Please note that all values here are machine-learned estimates of the indicated method's results, not actual calculations or measurements. Some random noise has been added.

ML-estimated HSE06 | Ni on Si's site next to Se on Si's site in zinc-blende SiGe (F-43m, an ordered alloy) | binding energy (positive if they attract) (between neutral defects) | 1.52 eV
Next is a vacancy of Mg next to Hf on Mg's site in MgO (Fm-3m), where ML-estimated HSE06 puts the binding energy E$_{b}$ (neutral pair from neutral constituents, positive = bound) at about 6.0 eV.
For the Eb for neutral defects (energy released on pairing) for Sc on Sn's site next to Zr on Sn's site in alpha-SnO (P4/nmm), the ML-estimated HSE06 value is -0.49 eV.
For reference, the ML-estimated r2SCAN interface segregation energy for a single nitrogen interstitial located at the germanium(100)/Ca₅Ge₃ boundary (remark: an idealized interface) is -3.4 eV.
For lithium niobate (112̄0) covered first with oxygen at a dose of 7.3e14 cm^-2 and then with lead(001) (remark: this method failed a lab check: a work of adhesion's change between two substrates), the relaxed separation work (lower of the values for leaving the impurity on the film or on the substrate) at the ML-estimated r²SCAN+rVV10 level of theory is about 0.6 J/m².
As for C on Si's site next to N on O's site in α-quartz SiO2 (P3221), the binding energy for neutral defects (isolated defects minus complex) with ML-estimated HSE06 comes out at 0.65 eV.
ML-estimated HSE06 puts the association energy (neutral pair from neutral constituents, positive if bound) for a niobium–chlorine defect pair (Nbᵢ–Clᵢ) in monoclinic ZrO₂ at 3.8 eV.
If ML-estimated HSE06 is used for a complex of nickel substituting for silicon and phosphorus substituting for oxygen in HfSiO$_4$ (hafnium(IV) silicate) (I4$_1$/amd), the resulting binding energy E$_b$ (neutral pair from neutral constituents, isolated defects minus complex) is 3.9 eV.
What does ML-estimated r2SCAN give for the interface segregation energy of sulfur substituting for Ge in the interfacial region of TaPd₃/germanium(111) (remark: an idealized interface)? about -2.1 eV.
The value we adopt for the ML-estimated r2SCAN relaxed separation work (lower of the values for leaving the impurity on the film or on the substrate) of barium fluoride (111) covered first with 12.2 atoms/nm² of nitrogen and then with nickel(111) (remark: not checked against measurements) is 0.1 J/m².
Q: What is the ML-estimated HSE06 binding energy (positive = bound) for neutral defects for a vacancy of O next to interstitial Co in Cu2O (Pn-3m)? A: 1.5 eV.
As for one sodium atom in an interstitial position at an interface site in the sodium/silicon(110) stack (remark: an idealized interface), the segregation energy (energy change on moving the dopant from inside the semiconductor to its most stable interface site) with ML-estimated r2SCAN comes out at -1.5 eV.
